amorphous Sn27Ge7Te66 by ML-r2SCAN (remark: a learned potential made the glass) => static dielectric constant ε_0 39
La6CoNi2Pd (space group R3) by ML-r2SCAN => formation energy from the elements -0.2 eV/atom
In0.875Ga0.125As/AlAs0.3125Sb0.6875 on InP(001) by ML-HSE06 + spin-orbit coupling (remark: this method failed a lab check) => hole barrier from In0.875Ga0.125As into AlAs0.3125Sb0.6875 -0.1 eV
In0.75Al0.25As/In0.1875Al0.8125P0.0625Sb0.9375 on GaSb(110) by ML-HSE06 + spin-orbit coupling (remark: this method failed a lab check) => hole barrier from In0.75Al0.25As into In0.1875Al0.8125P0.0625Sb0.9375 -0.4 eV
glassy S75Ga19Ge6 by an ML model of a learned potential => volumetric mass density 2.6 g cm⁻³
Zr3Te4Si4 (space group Immm), (001)-oriented surface by ML-r2SCAN => surface energy 0.1 J/m^2
junction between β-Al1.25In0.25Ga0.5O3 and β-Al0.75In0.25GaO3 on a (010) β-Al0.5In0.25Ga1.25O3 substrate by an ML model of a dielectric-dependent hybrid + spin-orbit coupling (remark: this method failed a lab check) => electron barrier from β-Al1.25In0.25Ga0.5O3 into β-Al0.75In0.25GaO3 -0.2 eV
Al2GeO5 (space group Pnnm), (101) surface, from the bulk band edges by ML-r2SCAN => ionization potential (IP) 7.9 eV
Y7IrV8O32 (space group I-4) by ML-r2SCAN => clamped-ion dielectric permittivity ε(∞) 5.1
Ag3GaSnO5 (space group I4mm), (116) surface by ML-r2SCAN+rVV10 => work function φ 5.4 eV
tetragonal Ti2N(110) grown on hexagonal GaS(0001) by ML-r2SCAN+rVV10 (remark: this method failed a lab check) => work of separation (WoS) 2.4 J/m^2
CaZn(SO4)2 (space group P-3) by ML-r2SCAN => predicted VBM–CBM gap 5.9 eV
CeZr3Te5S4 (space group R3m) by ML-r2SCAN+rVV10 => Drude plasma energy ħΩ_p 1.7 eV
monoclinic As2Te3(001) grown on cubic FeNi3(110) by ML-r2SCAN+rVV10 (remark: this method failed a lab check) => work of separation (WoS) 2.7 J/m^2
glassy ZrO2-Y2O3 (26.6 mol% Y2O3, balance ZrO2) by ML-r2SCAN+rVV10 (remark: a learned potential made the glass) => volumetric mass density 5.4 g cm⁻³
Na3Tl(CO3)3 (space group Ama2) by ML-r2SCAN => rigidity modulus 23 GPa
Rb3SrPu2O9 (space group Cm) by ML-r2SCAN => m_h* 12 mₑ
glassy Si0.45B0.43Al0.12O0.81N0.61 by ML-r2SCAN+rVV10 (remark: a learned potential made the glass) => Young's modulus 108 GPa
glassy In2O3/La2O3-doped ZnO (14.5 mol% In2O3 and 6 mol% La2O3) by ML-r2SCAN+rVV10 (remark: a learned potential made the glass) => Young's modulus 93 GPa
CaBiCuS3 (space group P21/m) by ML-r2SCAN (remark: without LO-TO splitting) => highest-frequency Γ mode without LO–TO splitting 276 cm-1
Hf2ZrCo2P3 (space group Pmn2_1) by ML-r2SCAN => bulk modulus B 186 GPa
RbCe3HgO7 (space group C2/m) by ML-r2SCAN => clamped-ion dielectric permittivity ε(∞) 4.8
Cu, dilute Ce dopant by ML-r2SCAN => solution energy E_sol (elemental solute reference) 1.8 eV
Ca4Ta2O9 (space group P2_1/c), substitutional titanium impurity at the tantalum site (TiTa) by ML-HSE06 (remark: further charges may be stable) => acceptor level (0/-) above E_v 1.2 eV
amorphous Lu54Cu41Mg5 oxynitride with 23% N by ML-r2SCAN (remark: a learned potential made the glass) => static dielectric constant ε_0 17
KAl2SbO6 (space group P2/m), substitutional fluorine impurity at the oxygen site (FO) by ML-DD-RSH-CAM (remark: further charges may be stable) => donor level (+/0) above E_v 6.2 eV
Pm-3m YB6(110) on P4/nmm LaOCl(001) by ML-r2SCAN+rVV10 with HSE06 band edges (remark: this method failed a lab check) => n-type Schottky barrier 1.2 eV
glassy SiO2-Sc2O3-Y2O3 (30.9 mol% Sc2O3 and 0.7 mol% Y2O3, balance SiO2) by ML-r2SCAN (remark: a learned potential made the glass) => predicted E_g including tail states 4.3 eV
Sc4AsSeTe2 (space group P2/m) by ML-r2SCAN => Drude plasma energy ħΩ_p 3.2 eV
Mn2Si2O7 (space group C2/m) by ML-r2SCAN+U => electron effective mass 1.8 mₑ
CaPt3 (space group Pm-3m) by ML-LDA => bulk modulus B 187 GPa
MgGa15Sb9TeSe6S3 (space group P1) by ML-HSE06 => clamped-ion dielectric permittivity ε(∞) 10